Estimates, from a fitted model

For each compound: ML-estimated average volume per atom [Å³]; ML-estimated formation enthalpy [eV/atom]
Pt₅In₂Th₂Pr: 21.6 -1.0
ZnUO₄: 12.89 -2.8
Cd₂Pu: 24.0 -0.30
URbF₆: 17.87 -3.6
USi4H8O3F2: 12.96 -1.3
Th₇Co₀.₀₆Rh₂.₉₄: 27.2 -0.61
Th₂SbO₂: 21.2 -3.0
UKHSeO₇: 15.46 -2.0